## SrBa5Te6 in C2/m
ML-r²SCAN+rVV10 results
vibrational free energy (100 K): 4.9 meV/atom

## Pb2PoTe in No. 166
ML-r2SCAN results
vibrational free energy (100 K): -3.2 meV/atom

## Co-Zn-Zr-Au compound CoZnZrAu7 in No. 63
ML-r2SCAN results
vibrational free energy (100 K): 10.4 meV/atom

## tin molybdenum palladium oxide Sn2MoPdO8 in No. 4
ML-r²SCAN+rVV10 results
vibrational free energy (100 K): 68.3 meV/atom

## Na2MgSi in P-43m
ML-r2SCAN results
vibrational free energy (100 K): 27.3 meV/atom

## potassium platinum hydride K3PtH5 in No. 127
ML-r2SCAN results
vibrational free energy (100 K): 106.3 meV/atom

## CaNi2S3SeSn in No. 1
ML-r2SCAN results
vibrational free energy (100 K): 29.0 meV/atom

## strontium lithium sulfide SrLi2S2 in No. 164
ML-r2SCAN results
vibrational free energy (100 K): 41.6 meV/atom

## Ag-In-Ga compound AgInGa in No. 69
ML-r2SCAN results
vibrational free energy (100 K): 8.1 meV/atom

## AsP3Sn2Zn2 in No. 5
ML-r2SCAN results
vibrational free energy (100 K): 33.6 meV/atom

## InOCl (indium oxide chloride) in No. 59
ML-r²SCAN+rVV10 results
vibrational free energy (100 K): 44.7 meV/atom

## Ca2PbO2Se2 in C2/m
ML-r2SCAN results
vibrational free energy (100 K): 33.9 meV/atom

## FrBa4Hf3O12 in P63mc
ML-r2SCAN results
vibrational free energy (100 K): 43.1 meV/atom

## rubidium calcium chloride Rb2CaCl4 in No. 2
ML-r²SCAN+rVV10 results
vibrational free energy (100 K): 14.3 meV/atom

## magnesium palladium oxide Mg2PdO4 in No. 91
ML-r2SCAN results
vibrational free energy (100 K): 75.5 meV/atom

## CrPS3Te in No. 12
ML-r²SCAN+rVV10 results
vibrational free energy (100 K): 41.8 meV/atom

## Mg2Ti3ZnO9 in P213
ML-r2SCAN results
vibrational free energy (100 K): 71.6 meV/atom

## O3PY in No. 11
ML-r2SCAN results
vibrational free energy (100 K): 76.2 meV/atom

## Au3F42K8Mn9Tl3 in No. 5
ML-r²SCAN+U results
vibrational free energy (100 K): 37.0 meV/atom

## Na2PbRb2S4Zn in No. 15
ML-r2SCAN results
vibrational free energy (100 K): 19.4 meV/atom

## Na4BeP2 in R-3m
ML-r2SCAN results
vibrational free energy (100 K): 36.8 meV/atom

## Na2CS3 (disodium trithiocarbonate) in No. 15
ML-r2SCAN results
vibrational free energy (100 K): 44.7 meV/atom

## AlCa6O14Pt3Tl in No. 150
ML-r2SCAN results
vibrational free energy (100 K): 59.9 meV/atom

## AgGe2AsS6 in C2/c
ML-r²SCAN+rVV10 results
vibrational free energy (100 K): 33.1 meV/atom

## Ag2Cr2O7 (disilver dichromate) in No. 15
ML-r2SCAN results
vibrational free energy (100 K): 61.8 meV/atom

## Ge3Li2O7 in No. 11
ML-r2SCAN results
vibrational free energy (100 K): 79.4 meV/atom

## CaH2 in Pnma
ML-r2SCAN results
vibrational free energy (100 K): 117.9 meV/atom

## Ge2Al3O8 in I213
ML-r2SCAN results
vibrational free energy (100 K): 83.7 meV/atom

## FMoO4Tm in No. 2
ML-r2SCAN results
vibrational free energy (100 K): 64.4 meV/atom

## palladium iron osmium oxide PdFeOsO6 in No. 40
ML-r2SCAN results
vibrational free energy (100 K): 69.6 meV/atom

## TaCuGe in Pnma
ML-r2SCAN results
vibrational free energy (100 K): 28.0 meV/atom

## GdKNaS4Sc in No. 10
ML-r2SCAN results
vibrational free energy (100 K): 31.1 meV/atom